Machine-learning estimates, not calculations

We ran ML-predicted r2SCAN+rVV10 on Fm-3m LaH2(111) on Pnma Ru4Si3(001) and found that its W_sep is 2.45 J m⁻².
We ran ML-predicted r2SCAN+rVV10 on Fm-3m CaF2(111) on F-43m GaN(111)A and found that its W_sep is 1.4 J m⁻².
When cubic LaMg2(100) with a hexagonal AuSn(10-11) overlayer is calculated with ML-predicted r2SCAN+rVV10, the W_sep is 2.68 J m⁻².
We ran ML-predicted r2SCAN+rVV10 on monoclinic Pt3Si(10-1) with a bcc W(100) overlayer and found that its W_sep is 5.18 J m⁻².
When Pm-3m ScPt3(100) on F-43m YPtSb(110) is calculated with ML-predicted r2SCAN+rVV10 (remark: this method failed a lab check: work of separation), the W_sep is 2.97 J m⁻².
When a RuAl(110)/Ta2B(101) stack is calculated with ML-predicted r2SCAN+rVV10 (remark: this method has passed no lab check, and failed one on pairs that react), the W_sep is 4.43 J m⁻².
We ran ML-predicted r2SCAN+rVV10 on rhombohedral B13C2(0001) with a fcc Ag(100) overlayer and found that its W_sep is 2.17 J m⁻².
When tetragonal MgF2(100) with a rhombohedral Ni3Se2(10-11) overlayer is calculated with ML-predicted r2SCAN+rVV10 (remark: this method failed a lab check: work of separation), the W_sep is 0.28 J m⁻².
When cubic CdS(100) with a pyrite-type RuSe2(100) overlayer is calculated with ML-predicted r2SCAN+rVV10, the W_sep is 0.97 J m⁻².
When C2/c ZnSiO3(100) on R-3m CdCN2(01-12) is calculated with ML-predicted r2SCAN+rVV10, the W_sep is 1.07 J m⁻².
When hexagonal Hf5Al3N(10-11) with a tetragonal CuAl2(101) overlayer is calculated with ML-predicted r2SCAN+rVV10, the W_sep is 3.2 J m⁻².
When P21/c MoO2(10-1) on Fm-3m Ir(111) is calculated with ML-predicted r2SCAN+rVV10, the W_sep is 2.36 J m⁻².
We ran ML-predicted r2SCAN+rVV10 on C40 NbGe2(0001) with a bcc Na(100) overlayer and found that its W_sep is 1.03 J m⁻².
When P63/mmc Cd(10-11) on Fd-3m HfW2(100) is calculated with ML-predicted r2SCAN+rVV10, the W_sep is 3.14 J m⁻².
We ran ML-predicted r2SCAN+rVV10 on orthorhombic KAuO2(010) with an orthorhombic ZrGe2(010) overlayer (remark: this method failed a lab check: work of separation) and found that its W_sep is 0.33 J m⁻².
When cubic TiRu(100) with a trigonal Ta2C(0001) overlayer is calculated with ML-predicted r2SCAN+rVV10, the W_sep is 5.57 J m⁻².
When Pnma Pt2Ge3(001) on P63/mmc Be(10-10) is calculated with ML-predicted r2SCAN+rVV10, the W_sep is 2.64 J m⁻².
We ran ML-predicted r2SCAN+rVV10 on I41/amd Sn(101) on Pm-3m ScPd3(110) and found that its W_sep is 3.02 J m⁻².
We ran ML-predicted r2SCAN+rVV10 on anti-PbCl2-type Cs2S(001) with an orthorhombic PdSi(101) overlayer (remark: this method failed a lab check: work of separation) and found that its W_sep is 0.8 J m⁻².
When tetragonal HfO2(001) with a rhombohedral LiCoO2(10-14) overlayer is calculated with ML-predicted r2SCAN+rVV10, the W_sep is 1.07 J m⁻².
When rhombohedral Ni3S2(21-31) with a bcc V(100) overlayer is calculated with ML-predicted r2SCAN+rVV10, the W_sep is 4.15 J m⁻².
When orthorhombic PtGeSe(100) with a hexagonal NdGa2(10-12) overlayer is calculated with ML-predicted r2SCAN+rVV10 (remark: this method failed a lab check: work of separation), the W_sep is 2.17 J m⁻².
We ran ML-predicted r2SCAN+rVV10 on hexagonal AlB2(0001) with a rhombohedral Ti8C5(01-15) overlayer and found that its W_sep is 3.97 J m⁻².
We ran ML-predicted r2SCAN+rVV10 on zinc-blende ZnTe(111)A with a cubic TbHg(111) overlayer (remark: this method failed a lab check: work of separation) and found that its W_sep is 1.78 J m⁻².